According to ML-r2SCAN meta-GGA, the (211) surface of Ti4Zn9GaPt8 in Pm-3m has a γ_surf of 1.50 J/m2.
At the ML-r2SCAN meta-GGA level, Co₂CuSi₂ in P3̄m1 shows a predicted bandgap energy of 0.00 eV.
At the ML-r²SCAN+U level, Ba₂MnTa₂O₈ in P2 shows an electron effective mass of 1.92 m_e.
At the ML-r²SCAN+rVV10 with HSE06 band edges level, tetragonal Ba₂CaWO₆(110)/monoclinic Cu₂SnS₃(010) shows a valence band offset Ev(film) − Ev(substrate) of -2.43 eV.